ML-r2SCAN+rVV10 gives K8GeP4 (space group No. 227) (calculated at 300 K) a lattice thermal diffusivity αL of 0.99 mm²/s.
ML-r2SCAN+rVV10 predicts that Zn2SrAs2 (space group No. 139) (calculated at 300 K) has a lattice thermal diffusivity αL of 1.09 mm²/s.
ML-DFT (r2SCAN) predicts that Al3LiCs2F12 (space group No. 166) (calculated at 300 K) has a lattice thermal diffusivity αL of 0.80 mm²/s.
ML-r2SCAN+U gives PdMnRbO4 (space group No. 74) (calculated at 300 K) a lattice thermal diffusivity αL of 3.27 mm²/s.
ML-DFT (r2SCAN) predicts that ZrBiSbO6 (space group No. 149) (calculated at 300 K) has a lattice thermal diffusivity αL of 1.08 mm²/s.
ML-r2SCAN+U predicts that C4H6NiO6 (space group No. 14) (calculated at 300 K) has a lattice thermal diffusivity αL of 1.06 mm²/s.
ML-r2SCAN+rVV10 predicts that YCuBaS2Se (space group No. 63) (calculated at 300 K) has a lattice thermal diffusivity αL of 1.69 mm²/s.
ML-DFT (r2SCAN) predicts that AgScSrSe2S (space group No. 63) (calculated at 300 K) has a lattice thermal diffusivity αL of 0.86 mm²/s.
ML-DFT (r2SCAN) predicts that InZn2AgSe4 (space group No. 121) (calculated at 300 K) has a lattice thermal diffusivity αL of 1.55 mm²/s.
ML-r2SCAN+rVV10 predicts that ZnAgBSe3 (space group No. 20) (calculated at 300 K) has a lattice thermal diffusivity αL of 0.56 mm²/s.
ML-DFT (r2SCAN) gives Gd2TeO6 (space group No. 19) (calculated at 300 K) a lattice thermal diffusivity αL of 1.87 mm²/s.
ML-DFT (r2SCAN) predicts that CsP2AtO8 (space group No. 12) (calculated at 300 K) has a lattice thermal diffusivity αL of 0.77 mm²/s.
ML-r2SCAN+rVV10 gives GaHgAsS (space group P3m1) (at 300 K) a lattice thermal diffusivity αL of 1.49 mm²/s.
ML-r2SCAN+U gives MoBa2CrO6 (space group No. 146) (calculated at 300 K) a lattice thermal diffusivity αL of 2.19 mm²/s.
ML-r2SCAN+U predicts that MoFeNaS4 (space group No. 62) (calculated at 300 K) has a lattice thermal diffusivity αL of 0.98 mm²/s.
ML-DFT (r2SCAN) gives RuSeO (space group No. 198) (calculated at 300 K) a lattice thermal diffusivity αL of 8.4 mm²/s.
ML-DFT (r2SCAN) gives WCa3BaO6 (space group No. 167) (calculated at 300 K) a lattice thermal diffusivity αL of 1.21 mm²/s.
ML-r2SCAN+rVV10 predicts that SbTeF (space group No. 186) (calculated at 300 K) has a lattice thermal diffusivity αL of 1.14 mm²/s.
ML-DFT (r2SCAN) gives CaMg4TiGa2CN8 (space group Cm) (at 300 K) a lattice thermal diffusivity αL of 4.7 mm²/s.
ML-r2SCAN+U predicts that IrSnSr2O6 (space group No. 14) (calculated at 300 K) has a lattice thermal diffusivity αL of 1.59 mm²/s.
ML-r2SCAN+rVV10 predicts that Sr3SeTe2 (space group No. 62) (calculated at 300 K) has a lattice thermal diffusivity αL of 2.86 mm²/s.
ML-DFT (r2SCAN) gives InSc2SmN4 (space group No. 59) (calculated at 300 K) a lattice thermal diffusivity αL of 3.05 mm²/s.
ML-DFT (r2SCAN) gives Cd4NF5 (space group No. 71) (calculated at 300 K) a lattice thermal diffusivity αL of 0.98 mm²/s.
ML-r2SCAN+rVV10 predicts that ZnSrBaTe3 (space group No. 1) (calculated at 300 K) has a lattice thermal diffusivity αL of 0.87 mm²/s.